Estimated by a model fitted to DFT

Crystal	Functional	Remark	W_sep [J/m²]
cubic PbSe(111)/orthorhombic LaOS(110) interface	ML-r²SCAN+rVV10	-	0.9
hexagonal Mg(10-10)/cubic LaRh2(110) interface	ML-r²SCAN+rVV10	-	2.5
hexagonal NbAu2(10-10)/tetragonal RuO2(101) interface	ML-r²SCAN+rVV10	-	4.84
orthorhombic NiB(110)/tetragonal TaRu(101) interface	ML-r²SCAN+rVV10	-	4.53
Pt(111) on RuB2(110) (ruthenium diboride structure)	ML-r²SCAN+rVV10	this method has passed no lab check, and failed one on pairs that react	4.3
cubic InTe(100)/cubic ScPt3(100) interface	ML-r²SCAN+rVV10	-	2.09
cubic Ni(100)/cubic Ge(100) interface	ML-r²SCAN+rVV10	this method failed a lab check: work of separation	3.04
Pm-3m TmAu(110) on Pm-3m Sc3InN(110)	ML-r²SCAN+rVV10	-	2.16